Please note that all values here are machine-learned estimates of the indicated method's results, not actual calculations or measurements. Some random noise has been added.

Evaluating the pair binding energy (> 0 is attractive) for neutral defects for the hafnium–zirconium complex (HfGe–ZrSi) in zinc-blende SiGe (ordered mixed crystal) with ML-predicted HSE06 gives about 2.2 eV.
According to ML-predicted HSE06, the interstitial trapping energy for interstitial C held at a vacancy decorated with four Zn on adjacent substitutional sites in diamond-cubic germanium (remark: all defects neutral) equals about 3.2 eV.
Next is Re on the Si site complexed with Fe on the Ge site in zinc-blende SiGe (an ordered alloy), where ML-predicted HSE06 puts the binding energy for neutral defects (energy released on pairing) at 1.60 eV.
Next is a dopant-vacancy complex of composition Se3AlV in α-germanium, where ML-predicted HSE06 puts the full dissociation energy (cost of separating the cluster into a vacancy and individual dopants, all neutral) at 6.7 eV.
Within ML-predicted HSE06, the interstitial binding energy (relative to the existing neutral cluster and a distant neutral interstitial, positive if bound) for Mo at an interstitial site trapped by a vacancy whose nearest neighbours include one Be in diamond cubic Si (Fd-3m, #227) comes to 2.92 eV.
We report the ML-predicted HSE06 E_bind (neutral pair from neutral constituents, positive = bound) for the Sn–O complex (Sn_{Ge}–O_{Si}) in zinc-blende Si0.5Ge0.5 (F-43m, No. 216, ordered alloy) as 1.2 eV.
With the ML-predicted HSE06 functional, the binding energy (positive if they attract) (between neutral defects) for the (Li_i–Ru_i) defect complex in diamond cubic Si works out to about 0.8 eV.
Estimated binding energy of the added interstitial for Na at an interstitial site bound to the vacancy-centred Te2V cluster in silicon (remark: all defects neutral) (ML-predicted HSE06): 1.7 eV.
ML-predicted HSE06 | the N interstitial bound to the vacancy-centred Sb2V cluster in Ge (remark: all defects neutral) | interstitial trapping energy | 1.5 eV
For the binding energy (positive if they attract) (between neutral defects) for the complex formed by a copper interstitial and a cobalt interstitial in diamond cubic Si, the ML-predicted HSE06 value is about 0.8 eV.
In the ML-predicted HSE06 description of the hafnium-hydrogen pair (Hfᵢ–H_{Si}) in zinc-blende SiGe (F4̄3m, ordered mixed crystal), the binding energy Eb for neutral defects (positive if bound) is 3.0 eV.
Based on ML-predicted HSE06, the pairing energy (positive means attraction) for neutral pair from neutral constituents for the $\mathrm{Zn_{Si}}$–$\mathrm{N_{i}}$ complex in zinc-blende GeSi (an ordered alloy) is estimated at 0.9 eV.
Evaluating the attachment energy (one extra neutral interstitial joining a neutral cluster, positive if bound) for the Zr interstitial bound to a vacancy decorated with two C on adjacent substitutional sites in silicon with ML-predicted HSE06 gives about 5.4 eV.
For the incremental interstitial binding energy for diamond cubic Si containing one Cu atom in an interstitial position attached to a dopant-vacancy complex of composition BeV (remark: all defects neutral), the ML-predicted HSE06 value is 3.74 eV.
Next is Ag on Si's site next to interstitial Na in diamond cubic Si (Fd-3m), where ML-predicted HSE06 puts the binding energy (positive if they attract) (between neutral defects) at 1.4 eV.
[ML-predicted HSE06] The attachment energy (one extra neutral interstitial joining a neutral cluster, positive if bound) for the Al_i defect added to the In3V complex in Si is 2.04 eV.
In this work, the binding energy (positive if they attract) (between neutral defects) for a S–Te defect pair (S_Si–Te_Si) in diamond cubic Si (Fd-3m) at the ML-predicted HSE06 level is 2.06 eV.
The ML-predicted HSE06 functional places the trap binding energy (last interstitial only, all species neutral, positive if trapped) for one Ti atom in an interstitial position bound to a vacancy decorated with four Be on adjacent substitutional sites in Si-I at about 2.07 eV.
